Estimates, from a fitted model

Columns: ML-estimated energy gap [electron volts]; ML-estimated thermal conductivity [W/(m K)]; ML-estimated incompressibility [GPa]
ZnAg2GeS4 is 2.54 0.74 62
Li2Be4B4O11 is 8.02 4.96 76
Na0.5GePb1.75S3.2Se0.8 is 1.84 0.52 32.1
AlH6O4F is 7.92 2.29 34.0
trigonal Ca0.862Zn0.862H2.447F (P-3m1) is 4.56 2.00 42.3
BaCoP2S7 is 2.36 1.16 28.7
monoclinic CoC2(SP)2 (C2/m) is 1.68 7.4 28.4
Rb0.99Cs0.01GdO2 is 4.85 3.28 80
EuBi2O4 is 1.73 1.56 40.9
TmTlSe1.9S0.1 is 1.47 0.91 43.1
Cl3O6SSm3 is 5.41 1.51 84
FeMgO2 is 2.69 8.0 153
tetragonal ZrSe0.62S1.38 (P4_2/mnm) is 1.50 5.7 39.5
CuBiBrO2 is 1.65 1.71 48.6
Ba3Sr0.06Ca0.94Si2O8 is 6.52 2.12 92
MgAl2NiO5 is 3.97 8.2 198